Neural-network predictions for possibly hypothetical materials (not simulated directly):

ML-r²SCAN with hybrid band edges run on amorphous Si0.9Ga0.1O1.67N0.19/4H-SiC interface (remark: a learned potential made the glass; this method failed a lab check) finished: electron barrier = 2.4 eV
ML-r²SCAN+rVV10 run on rhombohedral CaCO3(0001)/B2 HoMg(100), fit 4 (remark: this method failed a lab check) finished: work of separation = 1.7 J/m²
ML-HSE06 run on triclinic Cd16 Sb32 Si15 Tc1 in P1, #1 finished: estimated band gap = 0.7 eV
ML-r²SCAN+rVV10 with HSE06 band edges run on monoclinic As3 Bi3 S12 Y2 in C2/m, #12, sulfur vacancy, in the growth regime where the defect forms most readily (remark: further charges may be stable) finished: formation energy with Fermi level in mid gap = 0.7 eV
ML-r2SCAN run on orthorhombic Ga1 S1 Sc2 in Cmcm, #63 finished: resistivity at 300 K = 42 μΩ cm
ML-r²SCAN+U run on rhombohedral Bi3 In6 Ni7 O30 W2 in R3, #146 finished: bulk modulus = 158 GPa
ML-r²SCAN with HSE06 band edges run on HfRh contact to CdZnTe2(001) (remark: this method failed a lab check) finished: electron barrier = 0.6 eV
ML-r2SCAN run on Cu with N in solid solution (900 K) finished: free energy of segregation to grain boundaries = -0.6 eV